- RbNaSe₂O₇ in P-1, triclinic, (001)-oriented surface: ML-r2SCAN meta-GGA ionization potential 7.41 eV
- Tl2PbTiSe4 in C2/c, (100) surface: ML-r2SCAN meta-GGA ionization potential 4.63 eV
- Ti₃Ge₃Pt₂O₁₆ in Fddd, orthorhombic, (013)-oriented surface: ML-r2SCAN meta-GGA ionization potential 6.89 eV
- Bi₆Mg₁₆O₂₅ in C2/m, monoclinic, (131)-oriented surface: ML-r²SCAN+U ionization potential 4.69 eV
- ordered Ge₀.₇₅Si₀.₂₅S₂ in P3₂21, trigonal, (20-21)-oriented surface: ML-r2SCAN meta-GGA ionization potential 6.08 eV
- V₂As₂Se₅S₅ in P2₁/c, monoclinic, (10-1)-oriented surface: ML-r²SCAN+rVV10 ionization potential 5.66 eV
- Mg₆Sn₅P₁₂ in I-43m, cubic, (211)-oriented surface: ML-r²SCAN+rVV10 ionization potential 4.99 eV
- K2PdCaO4 in P-1, (1-10) surface: ML-r2SCAN meta-GGA ionization potential 3.09 eV
- La2Ag2As3 in C2/m, (100) surface: ML-r2SCAN meta-GGA ionization potential 4.04 eV
- Mg₄SnP₄IrSe₁₃ in I2₁2₁2₁, orthorhombic, (110)-oriented surface: ML-r2SCAN meta-GGA ionization potential 5.43 eV
- KAgAl2O4 in P-3m1, (01-12) surface: ML-r²SCAN+rVV10 ionization potential 4.08 eV
- Cu₂MnI₄ in I-42m, tetragonal, (001)-oriented surface: ML-r2SCAN meta-GGA ionization potential 5.65 eV
- GdSbBr₆ in C2, monoclinic, (001)-oriented surface: ML-r²SCAN+rVV10 ionization potential 7.06 eV
- AgZnInSe3 in Cm, (010) surface: ML-r²SCAN+rVV10 ionization potential 5.76 eV
- Ag₂SrGeO₄ in I-42m, tetragonal, (102)-oriented surface: ML-r2SCAN meta-GGA ionization potential 5.12 eV
- LiCa2NSe in P4/mmm, (211) surface: ML-r2SCAN meta-GGA ionization potential 2.91 eV
- Sc₃InS₆ in Pnnm, orthorhombic, (110)-oriented surface: ML-r2SCAN meta-GGA ionization potential 6.18 eV
- K₂Hg₃Ga₂S₂Br₆ in P-1, triclinic, (001)-oriented surface: ML-r2SCAN meta-GGA ionization potential 6.33 eV
- zinc metagermanate in P1, triclinic, (001)-oriented surface: ML-r2SCAN meta-GGA ionization potential 7.11 eV
- ordered Sc₀.₁₂₅Al₀.₈₇₅N in Pm, monoclinic, (010)-oriented surface: ML-r2SCAN meta-GGA ionization potential 5.18 eV
- ZnTiNb₂O₈ in Cmm2, orthorhombic, (201)-oriented surface: ML-r2SCAN meta-GGA ionization potential 7.55 eV
- SrMoN₃ in P2₁/c, monoclinic, (100)-oriented surface: ML-r2SCAN meta-GGA ionization potential 3.54 eV
- K₂Ba₃LaH₁₈Rh₃ in P-1, triclinic, (01-1)-oriented surface: ML-r2SCAN meta-GGA ionization potential 3.72 eV
- Na₂LiMoNb₂O₆ in P6₃/mmc, hexagonal, (0001)-oriented surface: ML-r2SCAN meta-GGA ionization potential 1.62 eV